Output of a DFT surrogate for known or invented materials.

With ML-r2SCAN with hybrid band edges, we obtain for amorphous Ge2Ta2O9 on Si3Ge (remark: a learned potential made the glass; this method failed a lab check) a conduction band lineup (Ge2Ta2O9 measured from Si3Ge) of 1.11 eV.
With ML-r2SCAN with hybrid band edges, we obtain for amorphous Al0.8Si0.2O1.6 on monolayer WS2 (remark: a learned potential made the glass; this method failed a lab check) a conduction band lineup (Al0.8Si0.2O1.6 measured from WS2) of 1.89 eV.
With ML-r2SCAN with hybrid band edges, we obtain for La0.5Sm0.5O1.09N0.27/Ge (remark: a learned potential made the glass; this method failed a lab check; 4f levels left out) a conduction band lineup (La0.5Sm0.5O1.09N0.27 measured from Ge) of 1.76 eV.
Calculations on Sc0.7Ge0.3O1.35/3C-SiC with ML-r2SCAN with hybrid band edges (remark: a learned potential made the glass; this method failed a lab check) yield a conduction band lineup (Sc0.7Ge0.3O1.35 measured from 3C-SiC) of 2.20 eV.
With ML-r2SCAN with hybrid band edges, we obtain for amorphous Al1O1.29N0.14 on Si (remark: a learned potential made the glass; this method failed a lab check) a conduction band lineup (Al1O1.29N0.14 measured from Si) of 1.41 eV.
Calculations on Hf0.8P0.2O2.1/GaSb with ML-r2SCAN with hybrid band edges (remark: a learned potential made the glass; this method failed a lab check) yield a conduction band lineup (Hf0.8P0.2O2.1 measured from GaSb) of 2.65 eV.
With ML-r2SCAN with hybrid band edges, we obtain for amorphous NdO2 on 4H-SiC (remark: a learned potential made the glass; this method failed a lab check; 4f levels left out) a conduction band lineup (NdO2 measured from 4H-SiC) of -0.04 eV.
With ML-r2SCAN with hybrid band edges, we obtain for amorphous Nd2O3 on In2AsP (remark: a learned potential made the glass; this method failed a lab check; 4f levels left out) a conduction band lineup (Nd2O3 measured from In2AsP) of 2.58 eV.
Calculations on La0.8Sc0.2O1.09N0.27/4H-SiC with ML-r2SCAN with hybrid band edges (remark: a learned potential made the glass; this method failed a lab check) yield a conduction band lineup (La0.8Sc0.2O1.09N0.27 measured from 4H-SiC) of -0.09 eV.
Calculations on AlErO3/4H-SiC with ML-r2SCAN with hybrid band edges (remark: a learned potential made the glass; this method failed a lab check; 4f levels left out) yield a conduction band lineup (AlErO3 measured from 4H-SiC) of 0.67 eV.
With ML-r2SCAN with hybrid band edges, we obtain for Be0.6Ga0.4O1.2/GaN (remark: a learned potential made the glass; this method failed a lab check) a conduction band lineup (Be0.6Ga0.4O1.2 measured from GaN) of 1.56 eV.
Calculations on amorphous La0.8Hf0.2O1.37N0.15 on GaN with ML-r2SCAN with hybrid band edges (remark: a learned potential made the glass; this method failed a lab check) yield a conduction band lineup (La0.8Hf0.2O1.37N0.15 measured from GaN) of 1.49 eV.
Calculations on In2Ge2O7/GaN with ML-r2SCAN with hybrid band edges (remark: a learned potential made the glass; this method failed a lab check) yield a conduction band lineup (In2Ge2O7 measured from GaN) of -0.64 eV.
Calculations on amorphous Si0.6Zr0.4O1.71N0.19 on GaN with ML-r2SCAN with hybrid band edges (remark: a learned potential made the glass; this method failed a lab check) yield a conduction band lineup (Si0.6Zr0.4O1.71N0.19 measured from GaN) of 2.56 eV.
With ML-r2SCAN with hybrid band edges, we obtain for amorphous Ba0.8Ge0.2O1.2 on InGaAs2 (remark: a learned potential made the glass; this method failed a lab check) a conduction band lineup (Ba0.8Ge0.2O1.2 measured from InGaAs2) of 2.08 eV.
Calculations on Ca0.6Ga0.4O1.2/4H-SiC with ML-r2SCAN with hybrid band edges (remark: a learned potential made the glass; this method failed a lab check) yield a conduction band lineup (Ca0.6Ga0.4O1.2 measured from 4H-SiC) of -0.56 eV.
Calculations on amorphous P2O5 on GaAs with ML-r2SCAN with hybrid band edges (remark: a learned potential made the glass; this method failed a lab check) yield a conduction band lineup (P2O5 measured from GaAs) of 3.91 eV.
Calculations on Hf0.8Zn0.2O1.8/4H-SiC with ML-r2SCAN with hybrid band edges (remark: a learned potential made the glass; this method failed a lab check) yield a conduction band lineup (Hf0.8Zn0.2O1.8 measured from 4H-SiC) of 0.65 eV.
With ML-r2SCAN with hybrid band edges, we obtain for Zr0.6Sc0.4O1.8/4H-SiC (remark: a learned potential made the glass; this method failed a lab check) a conduction band lineup (Zr0.6Sc0.4O1.8 measured from 4H-SiC) of 0.40 eV.
With ML-r2SCAN with hybrid band edges, we obtain for B0.6Ca0.4O1.11N0.12/InAs (remark: a learned potential made the glass; this method failed a lab check) a conduction band lineup (B0.6Ca0.4O1.11N0.12 measured from InAs) of 4.24 eV.
With ML-r2SCAN with hybrid band edges, we obtain for In0.7Ti0.3O1.65/GaN (remark: a learned potential made the glass; this method failed a lab check) a conduction band lineup (In0.7Ti0.3O1.65 measured from GaN) of -0.68 eV.
With ML-r2SCAN with hybrid band edges, we obtain for B0.5Hf0.5O0.39N0.91/GaN (remark: a learned potential made the glass; this method failed a lab check) a conduction band lineup (B0.5Hf0.5O0.39N0.91 measured from GaN) of 1.40 eV.
Calculations on Er0.5Zn0.5O0.91N0.23/1L-MoTe2 with ML-r2SCAN with hybrid band edges (remark: a learned potential made the glass; this method failed a lab check; 4f levels left out) yield a conduction band lineup (Er0.5Zn0.5O0.91N0.23 measured from MoTe2) of 1.46 eV.
Calculations on amorphous Zr0.9P0.1O2.05 on GaN with ML-r2SCAN with hybrid band edges (remark: a learned potential made the glass; this method failed a lab check) yield a conduction band lineup (Zr0.9P0.1O2.05 measured from GaN) of 1.60 eV.
With ML-r2SCAN with hybrid band edges, we obtain for PrYO3/1L-MoSe2 (remark: a learned potential made the glass; this method failed a lab check; 4f levels left out) a conduction band lineup (PrYO3 measured from MoSe2) of 3.17 eV.
Calculations on amorphous Sn2Tb2O7 on GaN with ML-r2SCAN with hybrid band edges (remark: a learned potential made the glass; this method failed a lab check; 4f levels left out) yield a conduction band lineup (Sn2Tb2O7 measured from GaN) of -0.18 eV.
With ML-r2SCAN with hybrid band edges, we obtain for Al0.7Ca0.3O1.35/InGaP2 (remark: a learned potential made the glass; this method failed a lab check) a conduction band lineup (Al0.7Ca0.3O1.35 measured from InGaP2) of 2.15 eV.
With ML-r2SCAN with hybrid band edges, we obtain for Sc0.7Tm0.3O0.91N0.39/1L-WSe2 (remark: a learned potential made the glass; this method failed a lab check; 4f levels left out) a conduction band lineup (Sc0.7Tm0.3O0.91N0.39 measured from WSe2) of 2.04 eV.
With ML-r2SCAN with hybrid band edges, we obtain for amorphous Hf0.7Al0.3S1.85 on 4H-SiC (remark: a learned potential made the glass; this method failed a lab check) a conduction band lineup (Hf0.7Al0.3S1.85 measured from 4H-SiC) of 0.35 eV.
With ML-r2SCAN with hybrid band edges, we obtain for amorphous GeO2 on InGaAs2 (remark: a learned potential made the glass; this method failed a lab check) a conduction band lineup (GeO2 measured from InGaAs2) of 1.72 eV.
With ML-r2SCAN with hybrid band edges, we obtain for amorphous Ca0.9Y0.1O1.05 on monolayer WSe2 (remark: a learned potential made the glass; this method failed a lab check) a conduction band lineup (Ca0.9Y0.1O1.05 measured from WSe2) of 2.52 eV.
Calculations on Ta0.9Al0.1O2.4/GaN with ML-r2SCAN with hybrid band edges (remark: a learned potential made the glass; this method failed a lab check) yield a conduction band lineup (Ta0.9Al0.1O2.4 measured from GaN) of 1.33 eV.